Estimated by a model fitted to DFT

Sn at a substitutional site next to the vanadium interstitial in diamond cubic Si in Fd-3m, no. 227 was studied in surrogate hybrid DFT (HSE06), where its binding energy of the complex (energy cost of separating the pair) for p-type limit, EF = Ev equals 0.13 eV.

Within estimated hybrid DFT (HSE06), the As-Na pair (As_Si–Na_i) in alpha-quartz SiO2 in P3221, no. 154 is found to have a binding energy of the complex (energy cost of separating the pair) for neutral pair from neutral constituents of 4.71 eV.

Within ML-hybrid DFT (HSE06), the C-Mg pair (CO–MgSn) in rutile SnO2 in P42/mnm, no. 136 is found to have a binding energy of the complex (energy cost of separating the pair) for (C_O–Mg_Sn)^+4 formed from C_O^+6 + Mg_Sn^-2 of 5.44 eV.

Within estimated hybrid DFT (HSE06), the Ba-Cd pair (BaHf–CdHf) in monoclinic HfO2 is found to have a binding energy of the complex (energy cost of separating the pair) for (Ba_Hf–Cd_Hf)^+1 formed from Ba_Hf^+1 + Cd_Hf^0 of 1.18 eV.